Crystal & Space group & Case & Functional & Remark & Result \\
\hline
amorphous SiO2/HfO2 with an oxide layer of 75% Sn and 25% Zr & - & - & ML-DFT-r2SCAN & a learned potential made the glass; this method failed a lab check; the HfO2 is largely crystalline & threshold shift -0.057 V \\
R-3m YOF(0001) on P41212 Ti5Si4(100), fit 2 & - & - & ML-r²SCAN+rVV10 & this method failed a lab check & work of separation 0.96 J/m² \\
RaSr4Au2O8 & I4/mmm & Ba on Sr's site & ML-r²SCAN with HSE06 band edges & further charges may be stable & transition level above valence band (+1/0) 0.46 eV \\
Mn₂₈CoGe₂Ir & Pm3̄m, no. 221 & - & ML-DFT-r2SCAN & - & bulk modulus 83 GPa \\